compound; symmetry; functional; vibrational free energy at 600 K [meV atom⁻¹]
monoclinic CaCoPoO5; No. 15; ML-r2SCAN+U; -68